crystal; space group; system; theory; remark; ionization potential (IP) [eV]
TcCuO₄; P6₃mc; (213̄0) surface plane; ML-r2SCAN+U; -; 6.85
Cr₂YGdO₈; I4̄m2; (001) surface plane; ML-r2SCAN+U; -; 5.56
Zn₂CdSe₃; Cc; (111̄) surface plane; ML-DFT-r2SCAN; -; 5.96
Ni₂Zn₃MnLi₆O₁₀; R3; (011̄2) surface plane; ML-DFT-r2SCAN; -; 4.48
ScTb₇Br₁₂; P1; (21̄0) surface plane; ML-DFT-r2SCAN; 4f levels left out; 3.78
YTe₇Ru₈Se₄S₄; P1̄; (12̄2) surface plane; ML-r2SCAN+D4; -; 4.88
Co₃Ta₂MgSb₃; Cc; (010) surface plane; ML-r2SCAN+D4; -; 4.21
C2HAg2ClN2S2; P21/c; (100) surface; ML-r2SCAN+rVV10; -; 5.83
SnBi₂CaO₆; R3; (145̄0) surface plane; ML-DFT-r2SCAN; -; 5.26
Ca₇Ba₆F₂₆; Immm; (110) surface plane; ML-DFT-r2SCAN; -; 7.63
CuB₂F₈; C2/m; (100) surface plane; ML-r2SCAN+U+rVV10; -; 9.53
TlSr₂Si₃O₉H; P1̄; (102) surface plane; ML-DFT-r2SCAN; -; 5.85
MgCa₃Se₄; P4/mmm; (110) surface plane; ML-r2SCAN+rVV10; -; 5.03
SrB₂O₄; I4̄; (100) surface plane; ML-DFT-r2SCAN; -; 6.49
Fe₈O₉; P1; (12̄1) surface plane; ML-DFT-r2SCAN; -; 3.97
HgAg₂SiTe₃S; Cm; (010) surface plane; ML-r2SCAN+rVV10; -; 5.42
GaFe₂AgTe₄; I4̄2m; (110) surface plane; ML-r2SCAN+rVV10; -; 5.16
Mo₃NpLa₆Sr₂N₁₅; Pca2₁; (010) surface plane; ML-DFT-r2SCAN; -; 2.77
Al₂MgSe₄; R32; (101̄4) surface plane; ML-DFT-r2SCAN; -; 5.84
IrKSe₂; P6₃/mmc; (0001) surface plane; ML-r2SCAN+rVV10; -; 1.42
Zr₂BaF₁₀; C2/c; (111) surface plane; ML-DFT-r2SCAN; -; 9.41
Si₃As₂O₉; P6₃/m; (303̄1) surface plane; ML-DFT-r2SCAN; -; 6.95
Ge₉B₉H₁₆S₂; P4̄m2; (110) surface plane; ML-r2SCAN+rVV10; -; 5.13
LuHgW2O8; P1; (001) surface; ML-DFT-r2SCAN; -; 7.55
Bi₄Se₅S; C2/m; (110) surface plane; ML-r2SCAN+rVV10; -; 5.45
Mg₃Ba₂H₁₀; C2/m; (001) surface plane; ML-DFT-r2SCAN; -; 5.01
SnTiO₃; P3̄1c; (0001) surface plane; ML-DFT-r2SCAN; -; 5.05
Co₂O₃; Cmcm; (011) surface plane; ML-r2SCAN+U; -; 6.55
CdSi₂O₅; P1̄; (110) surface plane; ML-DFT-r2SCAN; -; 7.32
Be2CdGa2HgTe7; P3; (01-12) surface; ML-DFT-r2SCAN; -; 5.40
HgO; P3₁21; (101̄0) surface plane; ML-r2SCAN+rVV10; -; 6.39
AlAgSiSe₄; I4̄; (100) surface plane; ML-DFT-r2SCAN; -; 6.11